Neural-network predictions for known or invented materials (not calculations)

ML-r2SCAN, against HSE06's band edges run on monoclinic Y2O2(O2) (C2/m), Si-on-O substitution finished: defect's deepest level, from the nearer band edge = 2.90 eV
ML-DFT (r2SCAN) run on cubic SrCr8S14 (Im-3m) finished: zero point energy = 42.6 meV/atom